Estimates for ideal, clean interfaces

| compound | theory | remark | work of separation [J/m²] |
|---|---|---|---|
| bcc Nb(100) on tetragonal PbF₄(001) | ML-predicted r²SCAN+rVV10 | this method failed a lab check: work of separation | 6.68 |
| cubic ScPd₃(100) on trigonal CaI₂(0001) | ML-predicted r²SCAN+rVV10 | this method failed a lab check: work of separation | 0.56 |
| monoclinic Cu₂SiS₃(010) on tetragonal LaOF(100) | ML-predicted r²SCAN+rVV10 | - | 0.63 |
| cubic Cu₃Au(100) on A15 Nb₃Te(100) | ML-predicted r²SCAN+rVV10 | - | 3.23 |
| hexagonal Be(0001) on trigonal Pr₂O₃(011̄1) | ML-predicted r²SCAN+rVV10 | this method failed a lab check: work of separation | 1.46 |
| Fd-3m Si(111) on Cccm SrGa2Te4(110) | ML-predicted r²SCAN+rVV10 | - | 1.55 |
| tetragonal Ta₅Ge₃(101) on α2-Ti₃Al(0001) | ML-predicted r²SCAN+rVV10 | - | 4.25 |
| rhombohedral Ba₂PCl(0001) on tetragonal BaTiO₃(210) | ML-predicted r²SCAN+rVV10 | - | 0.72 |
| rock-salt NdTe(100) on orthorhombic Ta₅B₆(010) | ML-predicted r²SCAN+rVV10 | - | 2.44 |
| perovskite Ti₃AlC(111) on tetragonal WSi₂(110) | ML-predicted r²SCAN+rVV10 | - | 4.36 |
| tetragonal ZrAl₃(001) on tetragonal Cu₂ZnSnSe₄(001) | ML-predicted r²SCAN+rVV10 | this method failed a lab check: work of separation | 1.87 |
| hexagonal Nb₂AlC(0001) on cubic YPt₃(111) | ML-predicted r²SCAN+rVV10 | - | 4.47 |
| β-KBiS₂(112̄0) on stannite Cu₂CdGeTe₄(110) | ML-predicted r²SCAN+rVV10 | - | 0.71 |
| bcc Nb(100) on tetragonal FePd(101) | ML-predicted r²SCAN+rVV10 | - | 3.74 |
| rhombohedral PdCoO₂(0001) on cubic PbSe(111) | ML-predicted r²SCAN+rVV10 | this method failed a lab check: work of separation | 2.2 |
| P63/mmc Mg(0001) on I4/mmm Ca4As2O(101) | ML-predicted r²SCAN+rVV10 | this method failed a lab check: work of separation | 0.83 |
| Im-3m W(110) on Fm-3m Rb2O(110) | ML-predicted r²SCAN+rVV10 | this method failed a lab check: work of separation | 1.25 |
| hexagonal WN(101̄0) on tetragonal CuAl₂(101) | ML-predicted r²SCAN+rVV10 | - | 2.12 |
| W(110)/LiGaO₂(010) | ML-predicted r²SCAN+rVV10 | this method failed a lab check: a work of adhesion's change between two substrates | 2.25 |
| Nb(110)/VC(001) | ML-predicted r²SCAN+rVV10 | this method has passed no lab check, and failed one on pairs that react | 4.19 |
| Pm-3m NdZn(111) on Fd-3m TiW(110) [bcc (110)] | ML-predicted r²SCAN+rVV10 | - | 3 |
| Ag(111)/N-terminated ε-TaN-type TaN(112̄1) | ML-predicted r²SCAN+rVV10 | this method has passed no lab check, and failed one on pairs that react | 1.64 |
| tetragonal MoSi₂(001) on tetragonal BaTiO₃(100) | ML-predicted r²SCAN+rVV10 | this method failed a lab check: work of separation | 1.65 |
| tetragonal AgAuF₄(110) on cubic ZnS(110) | ML-predicted r²SCAN+rVV10 | - | 0.61 |
| K(110)/NbN(001) | ML-predicted r²SCAN+rVV10 | this method has passed no lab check, and failed one on pairs that react | 0.65 |
| hexagonal Be(101̄1) on tetragonal MoSi₂(101) | ML-predicted r²SCAN+rVV10 | - | 3.5 |
| tetragonal NbAs(001) on tetragonal Pd₄Se(100) | ML-predicted r²SCAN+rVV10 | - | 4.37 |
| tetragonal SrTiN₂(001) on kesterite Cu₂ZnSnS₄(100) | ML-predicted r²SCAN+rVV10 | - | 0.79 |
| L12 VRh₃(110) on orthorhombic perovskite NaMgF₃(001) | ML-predicted r²SCAN+rVV10 | this method failed a lab check: work of separation | 1.29 |
| Hf(0001)/CaF₂(110) | ML-predicted r²SCAN+rVV10 | this method failed a lab check: a work of adhesion's change between two substrates | 0.97 |
| fcc Ag(111) on C15 NdMg₂(110) | ML-predicted r²SCAN+rVV10 | - | 1.9 |
| hexagonal AlN(0001)B on hexagonal LiO(0001) | ML-predicted r²SCAN+rVV10 | - | 2.65 |